Surrogate-model predictions

Q: What does ML-predicted HSE06 give for In substituting for Zr in the first coordination shell of the Ag_Zr substitutional defect in monoclinic ZrO2 [P21/c]?
A: The E_B (neutral) is 0.85 eV.

Q: What does ML-predicted HSE06 give for Co on Ge's site next to interstitial Be in germanium?
A: The complex binding energy with E_F at the valence band's top is 0.81 eV.

Q: What does estimated HSE06 give for Pt on Si's site next to interstitial Fe in diamond cubic Si?
A: The pair binding energy for a Fermi level at the conduction band's bottom is 0.91 eV.

Q: What does ML-estimated HSE06 give for Hf substituting for Ti with F at a site normally held by O as its nearest neighbour in rutile TiO2?
A: The binding energy (positive if they attract) (F_O(+1) + Hf_Ti(0) → F_O–Hf_Ti(+1)) is -0.1 eV.

Q: What does ML-estimated HSE06 give for the Cl_O-S_O complex in c-In2O3?
A: The energy lowering upon pairing, Cl_O(+1) + S_O(+4) → Cl_O–S_O(+5) is -0.87 eV.

Task: estimate the ML-HSE06 result for the Be-on-Al substitution immediately neighbouring Si at a site normally held by Al in θ-Al2O3.
Answer: pair binding energy for a Fermi level at mid-gap 0.58 eV

Q: What does ML-HSE06 give for Mg at a site normally held by Al and In substituting for Al on neighbouring sites in 2H-AlN?
A: The binding energy at E_F = the valence band's top is 0 eV.

Task: estimate the estimated HSE06 result for Ba occupying one In site next to the Si_Ga substitutional defect in InGaZnO4 [P2/m] (an ordered alloy).
Answer: binding energy evaluated at the conduction band's bottom 0.53 eV

Q: What does estimated HSE06 give for the Sc_Ga-N_i complex in beta-Ga2O3 [C2/m]?
A: The complex binding energy, Sc_Ga(0) + N_i(+1) → Sc_Ga–N_i(+1) is 0.14 eV.

Q: What does ML-estimated HSE06 give for Si on N's site next to interstitial Cu in wurtzite GaN [P63mc]?
A: The binding energy (positive if they attract) (Si_N(-1) + Cu_i(+1) → Si_N–Cu_i(0)) is 1.17 eV.

Task: estimate the ML-HSE06 result for Ba at a Hf site paired with W replacing a Hf atom in ferroelectric orthorhombic HfO2.
Answer: binding energy (positive if they attract) (Ba_Hf(-2) + W_Hf(-3) → Ba_Hf–W_Hf(-5)) -0.54 eV

Task: estimate the estimated HSE06 result for interstitial C beside a Ge_Si substitution in α-quartz SiO2.
Answer: pair binding energy (Ge_Si(0) + C_i(+1) → Ge_Si–C_i(+1)) 0.28 eV

Q: What does estimated HSE06 give for molybdenum at an aluminum site beside magnesium on the aluminum site in zinc-blende AlAs?
A: The binding energy (positive if they attract) (Mg_Al(-1) + Mo_Al(+1) → Mg_Al–Mo_Al(0)) is 0.41 eV.

Task: estimate the surrogate HSE06 result for the first-neighbour pair formed by Li at an interstitial site and one S atom in place of a host N atom in BN [F-43m].
Answer: neutral complex dissociation energy 2.04 eV

Task: estimate the ML-estimated HSE06 result for Be on Zr's site next to Y on Hf's site in HfZrO4 [Pc] (an ordered alloy).
Answer: binding energy (positive if they attract) (Fermi level at mid-gap) -0.03 eV

Q: What does estimated HSE06 give for a complex of carbon at a hafnium site and a Fe_i interstitial in hafnon (HfSiO4)?
A: The neutral complex dissociation energy is 3.06 eV.

Task: estimate the ML-estimated HSE06 result for Ge on Si's site next to a vacancy of Si in 3C-SiC [F-43m].
Answer: charge-conserving binding energy for Ge_Si(0) + v_Si(0) → Ge_Si–v_Si(0) -0.03 eV

Task: estimate the ML-estimated HSE06 result for the Br_O-Mo_Be complex in wurtzite BeO.
Answer: complex binding energy, Br_O(+1) + Mo_Be(-1) → Br_O–Mo_Be(0) 1.97 eV

Task: estimate the ML-HSE06 result for Sb on the Si sublattice and interstitial H on neighbouring sites in zinc-blende SiGe (an ordered alloy).
Answer: binding energy (positive if they attract) (Sb_Si(+1) + H_i(-1) → Sb_Si–H_i(0)) 0.55 eV

Q: What does ML-HSE06 give for the 1NN complex of an extra Li atom between lattice sites with the Lu_Ga substitutional defect in zinc-blende GaAs?
A: The Fermi-level-dependent binding energy at the conduction band's bottom is 0.09 eV.

Q: What does ML-estimated HSE06 give for a vacancy left by a missing Ga atom directly beside one Mg atom in place of a host Ga atom in zinc-blende GaP [F-43m]?
A: The charge-neutral pair binding energy is 1.03 eV.

Q: What does estimated HSE06 give for a complex of C substituting for Ce and Zn at a Ce site in ceria (CeO2)?
A: The pair binding energy (C_Ce(-2) + Zn_Ce(-2) → C_Ce–Zn_Ce(-4)) is 0.35 eV.

Q: What does estimated HSE06 give for a complex of C at a Mo site and substitutional Cu on the Mo sublattice in bulk 2H-MoS2?
A: The binding energy at E_F = the valence band's top is 0.78 eV.

Q: What does ML-predicted HSE06 give for F substituting for C next to a Ni atom at an interstitial site in diamond?
A: The equilibrium binding energy at mid-gap is 3.51 eV.